the Cd (0001)/HfS2 monolayer contact was studied in ML-r²SCAN+rVV10, where its rigid work of separation equals 0.52 J/m².
Within ML-r²SCAN, a-Sn0.06Ge0.38As0.14Te0.42 (remark: a learned potential made the glass) is found to have an εs of 30.8.
Within ML-r²SCAN+rVV10 with HSE06 band edges, Ca(111) on HfGeO4(112) (scheelite structure) is found to have an electron injection barrier of 1.95 eV.
Gd2HgSe4 (space group Cccm) was studied in ML-r²SCAN+U, where its modulus of rigidity (G) equals 22.6 GPa.
Within ML-r²SCAN with HSE06 band edges, interstitial Fe in SrY2S4 (space group Pnma) (in the growth that favours it most) (remark: further charges may be stable) is found to have a formation energy ΔEf with the Fermi level at the center of the bandgap of 1.41 eV.
The (010) surface of Ag4Au3Zn4 (space group Imm2) was studied in ML-r²SCAN, where its surface formation energy equals 0.93 J/m².
Within ML-r²SCAN, an Au3VO4(0001) slab (space group P-3m1) is found to have an ionisation energy of 5.98 eV.
Within ML-r²SCAN, FeAsO3 (space group P21/m) is found to have a mh of 2.34 m₀.